YMg5In (Cmcm) by ML-r2SCAN -> lowest unscreened intraband plasma energy over electric-field directions 3.39 eV
Ca12HfSe12S3 (R3m) by ML-r²SCAN+rVV10 shifted to the HSE06 gap -> ordinary refractive index at 589 nm 2.46